Surrogate-model predictions (not simulated directly).

Calculations on Mg$_{4}$Ti$_{10}$Sn$_{3}$Pd$_{2}$Pt$_{5}$ (Cm) with ML-r²SCAN yield a lightness in the CIE L*a*b* color space of 78.2.
With ML-r²SCAN, we obtain for La$_{4}$SnGe$_{3}$ (Cm) a Poisson ratio of 0.251.